Values estimated by a neural network for known or invented materials.

Calculations on the interface of SiGe (96.875% Ge) with In<sub>0.5625</sub>Al<sub>0.3125</sub>Ga<sub>0.125</sub>P, (001) orientation, at the in-plane lattice constant of GaAs with ML-HSE06+SOC (remark: this method failed a lab check) yield an electron barrier from the first layer into the second of 0.3 eV.
Calculations on the interface of SiGe (78.125% Ge) with ZnMgS (18.75% Zn), (001) orientation, at the in-plane lattice constant of In<sub>0.5</sub>Al<sub>0.5</sub>As with ML-HSE06+SOC (remark: this method failed a lab check) yield an electron barrier from the first layer into the second of 0.6 eV.